Estimates, from a fitted model

Recall that the ML-estimated polycrystalline bulk modulus of Bi2Pb2O5 (space group P21/c) is 41.5 GPa.
The ML-estimated bulk modulus of MnYb2Te4 is of order 27.4 gigapascals.
Short answer: ML-estimated volume modulus of Ti0.6Zr0.4 is 100 GPa.
In contrast, Cr2GeO4 has an ML-estimated bulk modulus of 138 GPa.
ML-estimated bulk modulus of FHoSe at 300 K: 67 GPa
By comparison, the ML-estimated bulk modulus B of Fe0.48Cr0.52Sb2 [Pnnm] is 115 GPa.
fwiw the ML-estimated bulk modulus B of Ca0.65Mg0.987Fe0.01Mn0.002Ti2O6.351 is 170 GPa